# Estimates from a network trained on simulations for possibly hypothetical materials (not simulated directly)

| compound | space group | case | theory | remark | result |
|---|---|---|---|---|---|
| β-Al1.25Ga0.75O3/β-Al0.75In0.25GaO3 on β-Al0.25In0.25Ga1.5O3(010) | - | - | an ML model of a dielectric-dependent hybrid + SOC | this method failed a lab check | CBO (β-Al$_{0.75}$In$_{0.25}$GaO$_{3}$ relative to β-Al$_{1.25}$Ga$_{0.75}$O$_{3}$) -0.74 eV |
| YB$_{12}$/CdS(0001) Schottky junction | - | - | ML-DFT-r2SCAN | - | energy per unit interface area 0.91 J/m^2 |
| tetragonal Ni$_{5}$Pt$_{2}$V$_{2}$ | P4/mmm | (101)-oriented surface | ML-DFT-r2SCAN | - | surface energy 2.43 J/m^2 |
| tetragonal SiTa$_{4}$Zn | P4/mcc | - | ML-DFT-r2SCAN | - | shear modulus 130 GPa |
| P2/c GdTaO4(001) on P-43m Cu3VS4(110) | - | - | ML-r2SCAN+rVV10 with HSE06 band edges | 4f levels left out | VBO (GdTaO$_{4}$ relative to Cu$_{3}$VS$_{4}$) -3.16 eV |
| orthorhombic Mg$_{8}$P$_{7}$SSe$_{24}$ | Cmmm | - | ML-r2SCAN+rVV10 | - | K$_{0}$ 26.3 GPa |
| tetragonal GaTi$_{2}$ | I4/mmm | interchange of one Ga atom and one Ti atom, charge: 0 | ML-DFT-r2SCAN | - | defect formation energy E$_{form}$ of a closely spaced antisite pair 1.34 eV |
| orthorhombic Ir$_{4}$Mn | Cmmm | - | ML-DFT-r2SCAN | - | K$_{0}$ 303 GPa |
| bilayer P$_{2}$O$_{3}$ | - | - | ML-r2SCAN+rVV10 | this method failed a lab check | work of adhesion (W$_{ad}$) 0.211 J/m^2 |
| monoclinic CuScSe$_{2}$ | P2/m | (101)-oriented surface | ML-DFT-r2SCAN | - | ionization energy 5.07 eV |
| Sc3Tl5S12 | C2/m | Sc and Tl on each other's sites, charge: 0 | ML-DFT-r2SCAN | - | defect formation energy E$_{form}$ of a closely spaced antisite pair 0.38 eV |
| tetragonal Ga$_{4}$PdPt | P4/mmm | - | ML-DFT-r2SCAN | - | Drude plasma frequency 7.92 eV |
| tetragonal Cr$_{3}$GaZn | P4/mmm | - | ML-DFT-r2SCAN | - | shear modulus 70 GPa |
| amorphous Sb64In9La27 | - | - | ML-r2SCAN+rVV10 | a learned potential made the glass | ρ 6.39 g/cc |
| monolayer MoSe2 on RuO2(110) | - | - | ML-r2SCAN+rVV10 with HSE06 band edges | this method failed a lab check | n-type SBH 1.40 eV |
| P-6m2 TaN(11-20) on P42/mnm TaO2(100), fit 2 | - | - | ML-r2SCAN+rVV10 | this method failed a lab check | ideal work of separation (W$_{sep}$) 3.07 J/m^2 |
| tetragonal Cs$_{2}$N$_{18}$P$_{8}$Zr$_{3}$ | I4cm | (101)-oriented surface, from the bulk band edges | ML-DFT-r2SCAN | - | ionization energy 5.15 eV |
| Ca$_{0.5}$Ba$_{0.5}$TiO$_{3}$/SrTi$_{0.25}$Hf$_{0.75}$O$_{3}$ heterostructure, coherently strained to (001)-oriented Ba$_{0.5}$Pb$_{0.5}$TiO$_{3}$ | - | - | an ML model of a dielectric-dependent hybrid + SOC | this method failed a lab check | CBO (SrHf$_{0.75}$Ti$_{0.25}$O$_{3}$ relative to Ba$_{0.5}$Ca$_{0.5}$TiO$_{3}$) 0.97 eV |
| Pnnm In4Se3(010) on Fm-3m ThO2(111) | - | - | ML-r2SCAN+rVV10 with HSE06 band edges | - | VBO (In$_{4}$Se$_{3}$ relative to ThO$_{2}$) 2.72 eV |
| Bi(SO4)F | Pnma | (001) surface, from the bulk band edges | ML-DFT-HSE06 | - | ionization energy 8.74 eV |
| BaTe | F-43m | Ba migration by the interstitial mechanism, charge: 2, path: the easiest | ML-HSE06 on a learned potential's paths | - | E$_{m}$ 0.50 eV |
| Ba2SrCa2Mg2Sc2 | P1 | - | ML-DFT-r2SCAN | - | E$_{form}$ 0.07 eV/atom |
| Cd(0001)/NaF(001) | - | - | ML-r2SCAN+rVV10 with HSE06 band edges | - | n-type SBH 3.68 eV |
| rhombohedral AlCrGa$_{2}$O$_{6}$ | R3 | - | ML-r2SCAN+U | without LO-TO splitting | highest Γ-point phonon frequency 716 cm-1 |